Neural-network predictions (not calculations)

ML-r2SCAN with HSE06 band edges gives hydrogen at an interstitial site in arsenopyrite-type FeSbS (remark: further charges may be stable) a (+1/0) defect level above the top of the valence band of 1.0 eV. ML-r2SCAN predicts that monoclinic Ni3As2S4 [P2_1] has a shear modulus G of 59 GPa. ML-r2SCAN predicts that tetragonal Au6Pt2In4Lu6La19 [I-4] has a K_0 of 49 GPa. ML-r2SCAN+rVV10 with HSE06 band edges gives C on P's site in SrIn2P2 [P63/mmc] (remark: further charges may be stable) a (0/−1) defect level above the top of the valence band of 0.0 eV. ML-r2SCAN+rVV10 gives MgH2 [P-3m1] a formation energy from the elements of -0.2 eV per atom. ML-r2SCAN+D3 gives amorphous As18Ge8Sb9Te65 (remark: a learned potential made the glass) an energy of formation of 0.1 eV per atom. ML-r2SCAN predicts that MnAl2Cd3As4S7 [R3] has a shear modulus G of 21 GPa. ML-r2SCAN+rVV10 gives amorphous Ta41Ni40Zr19 oxide (remark: a learned potential made the glass) a formation energy E_f of -2.8 eV per atom. ML-r2SCAN and r2SCAN+rVV10 predicts that orthorhombic HgLi2SI2 [Cmc2_1] has a static k value of 8. ML-r2SCAN+rVV10 gives bilayer PdTeS (remark: this method failed a lab check) a W_sep of 0.55 J/m2. ML-r2SCAN+rVV10 predicts that rhombohedral Cr2CaF12 [R-3] has a hole mass of 21 mₑ. ML-PBEsol predicts that orthorhombic AsCuB [Cmcm] has a formation energy from the elements of 0.1 eV per atom. ML-r2SCAN predicts that Sn8Si15CS48 [P1] has an optical dielectric constant calculated with r2SCAN of 5.3. ML-r2SCAN+U+rVV10 predicts that monoclinic Mo5Ni2Cu2O19 [C2/c] has a conduction-band effective mass of 19 mₑ. ML-r2SCAN predicts that cubic RhNbTa2 [Fm-3m] has a Drude plasma energy ħΩ_p of 3.9 eV. ML-r2SCAN+rVV10 predicts that the (10-11) surface of ThZr2 [P6/mmm] has a workfunction of 3.7 eV.